Machine-learning estimates, not calculations

| formula | method | remark | work of separation [J/m²] |
|---|---|---|---|
| Pt(001)/La2SiO5(−101) (X1 oxyorthosilicate structure) stack | ML-estimated r²SCAN+rVV10 | this method failed a lab check: a work of adhesion's change between two substrates | 1.18 |
| 4H SiC(0001)A covered by cubic Cs2GeF6(111) | ML-estimated r²SCAN+rVV10 | - | 0.75 |
| Pm-3m Pd3Sn(100) on P63/mmc InGaO3(0001) | ML-estimated r²SCAN+rVV10 | this method failed a lab check: work of separation | 1.22 |
| P-AuBr(001) covered by orthorhombic SrNbO3(010) | ML-estimated r²SCAN+rVV10 | this method failed a lab check: work of separation | 0.95 |
| CuZn(110)/Si3N4(10−10) (α-silicon nitride structure) stack | ML-estimated r²SCAN+rVV10 | this method failed its lab check | 2.1 |
| cubic BAs(110) covered by L12 ScRh3(110) | ML-estimated r²SCAN+rVV10 | this method failed a lab check: work of separation | 3.6 |
| Pnma Ni2Si(101) on Cmcm BaPd(010) | ML-estimated r²SCAN+rVV10 | - | 1.91 |
| Os(0001)/AlF3(10−10) (rhombohedral trifluoride structure) stack | ML-estimated r²SCAN+rVV10 | this method failed a lab check: a work of adhesion's change between two substrates | 0.34 |
| cubic Co2MnSi(110) covered by hexagonal Pr(0001) | ML-estimated r²SCAN+rVV10 | - | 3.07 |
| rhombohedral Bi2Te2S(0001) covered by hexagonal PdTe(0001) | ML-estimated r²SCAN+rVV10 | this method failed a lab check: work of separation | 0.84 |
| hexagonal LiO(0001) covered by hexagonal Ru(10-11) | ML-estimated r²SCAN+rVV10 | this method failed a lab check: work of separation | 0.97 |
| C15 ZrW2(111) covered by fcc Ag(100) | ML-estimated r²SCAN+rVV10 | - | 3.15 |
| cubic TbHg(100) covered by hexagonal ScB2(11-20) | ML-estimated r²SCAN+rVV10 | - | 2.99 |
| hexagonal AuSn(10-10) covered by tetragonal WSi2(001) | ML-estimated r²SCAN+rVV10 | - | 1.86 |
| hexagonal BN(0001) covered by hexagonal Ti(10-11) | ML-estimated r²SCAN+rVV10 | this method failed a lab check: work of separation | 1.02 |
| cubic GeTe(100) covered by fcc Cu(111) | ML-estimated r²SCAN+rVV10 | this method failed a lab check: work of separation | 1.6 |
| rock-salt ThSe(100) covered by cubic Yb(100) | ML-estimated r²SCAN+rVV10 | - | 1.01 |
| tetragonal K2PdCl4(111) covered by rhombohedral NaLuS2(10-14) | ML-estimated r²SCAN+rVV10 | - | 0.4 |
| tetragonal CoPt(001) covered by cubic DyH2(110) | ML-estimated r²SCAN+rVV10 | - | 2.73 |
| cubic Ba3SnO(110) covered by hexagonal Mg(0001) | ML-estimated r²SCAN+rVV10 | - | 0.67 |
| B2 TbMg(100) covered by tetragonal Ta5Ge3(110) | ML-estimated r²SCAN+rVV10 | - | 3.26 |
| cubic LaSn3(111) covered by cubic LaPb3(111) | ML-estimated r²SCAN+rVV10 | - | 1.42 |
| tetragonal BaS3(001) covered by cubic TaN(100) | ML-estimated r²SCAN+rVV10 | this method failed a lab check: work of separation | 1.63 |
| cubic SrMg(100) covered by cubic YPt3(111) | ML-estimated r²SCAN+rVV10 | - | 2.75 |